| crystal | symmetry | case | theory | result |
|---|---|---|---|---|
| NbScMn₂O₆ | #146 | T = 300 K | ML-r²SCAN+U | lattice thermal conductivity (c) 5.3 W/(m K) |
| TlSc2PS2 | P312 | - | ML-r²SCAN | volume 22.7 Å³/atom |
| Zr8Ta4InCu3Pt3N | Cm | - | ML-r²SCAN | elastic constant (C11) 255 GPa |
| AcCa₂LiSe₄ | #139 | - | ML-r²SCAN + SOC | conduction spin splitting 0.0 meV |
| MoCu₂O₅ | #12 | - | ML-r²SCAN shifted to the HSE06 gap | refractive index at long wavelengths 2.12 |
| VAuTe₂ | #166 | - | ML-r²SCAN | formation energy with spin-orbit coupling -0.23 eV/atom |
| Zn₇Cr₄Si₄Ni₇Ge₆ | #12 | - | ML-r²SCAN | Young's modulus 167 GPa |
| Co₃NbSr₄Se₃O₉ | #9 | - | ML-r²SCAN+U | vibrational free energy (1000 K) -307 meV/atom |
| Hg9Sc2Ge4F24 | P-1 | - | ML-r²SCAN+D4 | net moment 0.000 μB/atom |
| Na3Mg4TiN5 | I41/amd | - | ML-r²SCAN + SOC | conduction spin splitting 0.0 meV |
| La3Zn3Sn2SbO14 | P321 | - | ML-r²SCAN | longitudinal sound speed 5.44 km/s |
| Nb₂Ca₂O₇ | #2 | T = 300 K | ML-r²SCAN | median lifetime (heat carriers) 5.1 ps |